ML estimates for known or invented materials (not first-principles results):

With ML-r²SCAN with HSE06 band edges, we obtain for a Se monovacancy (V_Se) in ZrO(SeO3) (P2_1/m) (remark: further charges may be stable) a transition level ε(+/0) measured from the VBM of 1.53 eV. With ML-r²SCAN with HSE06 band edges, we obtain for a Mo-on-vanadium substitution (Mo_V) in ScVO2(SeO3)2 (P2_1/c) (remark: further charges may be stable) a transition level ε(+/0) measured from the VBM of 2.49 eV. Calculations on a native Ba interstitial (Ba_i) in BaAg2S2 (I4_1/amd) with ML-DFT-HSE06 (remark: further charges may be stable) yield a transition level ε(+/0) measured from the VBM of 2.55 eV. With ML-r²SCAN with HSE06 band edges, we obtain for Mn on Cl's site in C18H16Cl2N4O2S2 (P-1) (remark: further charges may be stable) a transition level ε(+/0) measured from the VBM of 1.55 eV.